- FeCu₂Si₃(310) slab (space group P2₁2₁2₁, #19): ML-r²SCAN work function 4.74 eV